ML GeS/Sn (101) / ML-r2SCAN+rVV10 with HSE06 band edges (remark: this method failed a lab check) / E_c − E_F at the interface: 1.02 eV
ML ZrNCl/ZrSiTe / ML-r2SCAN+rVV10 with HSE06 band edges (remark: this method failed a lab check) / E_c − E_F at the interface: 0.34 eV
ML PbI2/Mo (110) / ML-r2SCAN+rVV10 with HSE06 band edges (remark: this method failed a lab check) / E_c − E_F at the interface: 1.05 eV
ML TiS3/Pb (110) / ML-r2SCAN+rVV10 with HSE06 band edges (remark: this method failed a lab check) / E_c − E_F at the interface: 0.18 eV